# Properties predicted by machine learning for possibly hypothetical materials (not first-principles results)

According to ML-r2SCAN meta-GGA, RhLaOS₂ (Pnma) has a direction-averaged coefficient of linear thermal expansion (CLTE) at 300 K of 8.9 ppm/°C.
At the ML-r2SCAN, quasi-harmonic to first order level, Pt₃Er₃Sb₄ (I4̄3d) shows an αV/3 at 300 K (r2SCAN) of 12.7 ppm/°C.
At the ML-r2SCAN, quasi-harmonic to first order level, Ca2BeSi2O7 (P-421m) shows an αV/3 at 300 K (r2SCAN) of 9.2 ppm/°C.
At the ML-r2SCAN, quasi-harmonic to first order level, PHf₅N₆ (C2/m) shows an αV/3 at 300 K (r2SCAN) of 7.0 ppm/°C.
According to ML-r2SCAN+rVV10, Al₃CoSb₄ (P4̄3m) has a direction-averaged coefficient of linear thermal expansion (CLTE) at 300 K of 5.2 ppm/°C.
At the ML-r2SCAN meta-GGA level, BaGe (Pnma) shows a direction-averaged coefficient of linear thermal expansion (CLTE) at 300 K of 15.8 ppm/°C.
At the ML-r2SCAN meta-GGA level, La₄PaSi₂BPd₁₂ (P2₁/m) shows a direction-averaged coefficient of linear thermal expansion (CLTE) at 300 K of 11.6 ppm/°C.
At the ML-r2SCAN, quasi-harmonic to first order level, NbTaNd₂O₈ (C2) shows an αV/3 at 300 K (r2SCAN) of 11.6 ppm/°C.
At the ML-r2SCAN, quasi-harmonic to first order level, Cr2Se (P63/mmc) shows an αV/3 at 300 K (r2SCAN) of 18.7 ppm/°C.
According to ML-r2SCAN meta-GGA, AlLiHO (Cm) has a direction-averaged coefficient of linear thermal expansion (CLTE) at 300 K of 15.9 ppm/°C.
According to ML-r2SCAN, quasi-harmonic to first order, SnIrHfLi (F4̄3m) has an αV/3 at 300 K (r2SCAN) of 9.0 ppm/°C.
According to ML-r2SCAN, quasi-harmonic to first order, AgBiO₂ (I4̄3m) has an αV/3 at 300 K (r2SCAN) of 7.8 ppm/°C.
At the ML-r2SCAN, quasi-harmonic to first order level, Y5ScAs6 (C2/m) shows an αV/3 at 300 K (r2SCAN) of 10.1 ppm/°C.
According to ML-r2SCAN, quasi-harmonic to first order, RuGa₂P (Cmcm) has an αV/3 at 300 K (r2SCAN) of 11.2 ppm/°C.
According to ML-r2SCAN, quasi-harmonic to first order, CrSrO₃ (Pm3̄m) has an αV/3 at 300 K (r2SCAN) of 11.2 ppm/°C.
According to ML-r2SCAN, quasi-harmonic to first order, Th3P2As2 (R-3m) has an αV/3 at 300 K (r2SCAN) of 7.7 ppm/°C.
According to ML-r2SCAN meta-GGA, Ni₃ZnAlY₃Ge₁₂ (P4mm) has a direction-averaged coefficient of linear thermal expansion (CLTE) at 300 K of 13.6 ppm/°C.
According to ML-r2SCAN meta-GGA, Bi₂Hf₃Y₂C₃ (Immm) has a direction-averaged coefficient of linear thermal expansion (CLTE) at 300 K of 7.4 ppm/°C.
According to ML-r2SCAN meta-GGA, Zr2Ta3ZnB2As2 (P-1) has a direction-averaged coefficient of linear thermal expansion (CLTE) at 300 K of 7.1 ppm/°C.
At the ML-r2SCAN, quasi-harmonic to first order level, WAl₆ScNaBa₅O₁₉ (Pnma) shows an αV/3 at 300 K (r2SCAN) of 8.8 ppm/°C.
According to ML-r2SCAN+rVV10, Mg₄Po₃Se (P4̄3m) has a direction-averaged coefficient of linear thermal expansion (CLTE) at 300 K of 5.6 ppm/°C.
At the ML-r2SCAN meta-GGA level, RuTaO4 (P-421m) shows a direction-averaged coefficient of linear thermal expansion (CLTE) at 300 K of 3.1 ppm/°C.
According to ML-r2SCAN meta-GGA, C17H16O2 (P-1) has a direction-averaged coefficient of linear thermal expansion (CLTE) at 300 K of 22.5 ppm/°C.
According to ML-r2SCAN, quasi-harmonic to first order, Zr₂Hf₆N₅ (C2/m) has an αV/3 at 300 K (r2SCAN) of 6.0 ppm/°C.